ML estimates for real and hypothetical materials.

We ran ML-HSE06 on interstitial O in MgSiO3 [Pbcn] (remark: further charges may be stable) and found that its acceptor ionization energy (0/-) is 3.00 eV.
When ErNiSb(110) with a MgBr$_2$(0001) overlayer is calculated with ML-r2SCAN+rVV10 (remark: this method failed a lab check), the work of separation (WoS) is 0.27 J/m^2.
When the ScNi/F-terminated diamond(110) metal-semiconductor junction is calculated with ML-r2SCAN, the specific interface energy γ$_i$ is -4.80 J/m^2.
We ran ML-HSE06 on a S vacancy defect in BaCaSnPbS$_4$ [R$\bar{3}$m] (remark: further charges may be stable) and found that its acceptor ionization energy (0/-) is 1.65 eV.
We ran ML-r2SCAN on Y$_5$ScRh$_6$ [Cmmm] and found that its Drude plasma energy ħΩ_p is 4.39 eV.
We ran an ML model of the study of a defect (r2SCAN+rVV10, against HSE06's band edges) on a substitutional Ni impurity at the vanadium site in divanadium pentoxide [Pnma] (remark: further charges may be stable) and found that its defect formation energy at mid-gap under the most favorable growth conditions is 3.26 eV.
We ran ML-r2SCAN+rVV10 with HSE06 band edges on the ZnTiO$_3$(0001)/Sr$_2$TiO$_4$(001) interface and found that its valence band offset (ZnTiO$_3$ relative to Sr$_2$TiO$_4$) is -1.02 eV.
When Ca$_4$P$_2$O(001) with a PtSe$_2$(0001) overlayer is calculated with ML-r2SCAN+rVV10 (remark: this method failed a lab check), the work of separation (WoS) is 0.59 J/m^2.
We ran ML-r2SCAN+rVV10 on amorphous Al$_2$O$_3$–BaO–TiO$_2$–HfO$_2$ (37 mol% Al$_2$O$_3$, 24.7 mol% BaO, 21.9 mol% TiO$_2$, 16.4 mol% HfO$_2$) (remark: a learned potential made the glass) and found that its modulus of elasticity is 98 GPa.
When a dilute Sn solute in W [Im-3m] is calculated with ML-r2SCAN, the solution energy referenced to the solute's elemental chemical potential is 1.84 eV.
When C$_9$H$_{10}$CoO$_9$ [P$\bar{1}$] is calculated with ML-r2SCAN+U (remark: without LO-TO splitting), the top zone-centre optical mode is 3476 cm^-1.
When BaLaCuTeSeS [Pnma] is calculated with ML-r2SCAN+rVV10, the conduction-band effective mass is 0.61 m₀.
We ran ML-r2SCAN on Ti$_{24}$SiB$_3$C$_4$ [R$\bar{3}$] and found that its Drude plasma energy ħΩ_p is 1.53 eV.
When Y$_{12}$Mg$_{10}$MnBi [P6$_3$/mmc] is calculated with ML-r2SCAN, the electrical resistivity at 300 K is 119 uOhm cm.
When amorphous Al92Ni8 oxide is calculated with ML-r2SCAN with HSE06's shift (remark: a learned potential made the glass; this method failed a lab check), the estimated Tauc-plot optical bandgap is 4.87 eV.
We ran ML-HSE06 on RbNpCl$_6$ [P$\bar{3}$1c] and found that its estimated E$_g$ is 2.47 eV.
When NiAuSnAl [F$\bar{4}$3m] is calculated with ML-r2SCAN, the B$_0$ is 126 GPa.
When I at an interstitial site in ordered Ba$_{0.5}$Sr$_{0.5}$O [R$\bar{3}$m] is calculated with an ML model of the study of a defect (r2SCAN, against HSE06's band edges) (remark: further charges may be stable), the defect formation energy at mid-gap under the most favorable growth conditions is 5.59 eV.
When amorphous Zn58Ti26Ni16 oxide is calculated with ML-r2SCAN+rVV10 (remark: a learned potential made the glass), the density is 5.12 g/cc.
When a substitutional La impurity at the N site in gallium mononitride [P6$_3$mc] is calculated with ML-r2SCAN with HSE06 band edges (remark: further charges may be stable), the trap level E$_t$ − E$_v$ (+/0) is 2.34 eV.
We ran ML-r2SCAN+rVV10 on RaSr2Te3 [C2/c] and found that its formation energy is -2.01 eV/atom.
We ran ML-r2SCAN+U+rVV10 on the (011) surface of RbSn2VF8 [P-1] (from the bulk band edges) and found that its E$_{vac}$ − E$_{VBM}$ is 5.53 eV.
When the (10$\bar{1}$0) surface of GaZr$_4$N$_3$ [P6$_3$/mmc] is calculated with ML-r2SCAN, the work function is 3.01 eV.
We ran ML-evGW0 on Hg$_4$Ge$_3$BeSe$_8$ [P$\bar{4}$] and found that its estimated E$_g$ is 0.95 eV.